Machine-learning estimates, not calculations

At the ML-estimated HSE06 level, a vacant Hf site in the first coordination shell of the In-on-Hf substitution in monoclinic HfO2 (P21/c) shows an equilibrium binding energy at mid-gap of -0.66 eV. According to ML-predicted HSE06, substitutional Si on the Ga sublattice paired with interstitial Cu in zinc-blende GaAs (F-43m) has a binding energy (Fermi level at the valence band's top) of -0.24 eV. According to ML-estimated HSE, vanadium (V, which isn't a vacancy) on Si's site next to interstitial Cr in 4H-SiC (P63mc) has a binding energy (positive if they attract) (vanadium_Si(-1) + Cr_i(+1) → vanadium_Si–Cr_i(0)) of 1.61 eV. According to ML-HSE06, a complex of lanthanum in place of one silicon atom and an extra, interstitial oxygen atom in β-Si3N4 (P63/m) has a binding energy (positive if they attract) (Fermi level at the valence band's top) of 1.44 eV. At the estimated HSE06 level, Sn at a site normally held by Zr adjacent to the Fe interstitial in monoclinic ZrO2 shows a pair binding energy (Sn_Zr(0) + Fe_i(0) → Sn_Zr–Fe_i(0)) of 0.28 eV. At the surrogate HSE06 level, the 1NN complex of the Sc_Si substitutional defect with the H interstitial in alpha-quartz SiO2 (P3221) shows a binding energy (positive if they attract) (between neutral defects) of 6.08 eV. According to estimated HSE06, substitutional O on the In sublattice beside an Al_In substitution in crystalline InGaZnO4, with Ga and Zn ordered in rows has an energy lowering upon pairing, Al_In(0) + O_In(0) → Al_In–O_In(0) of 0.41 eV.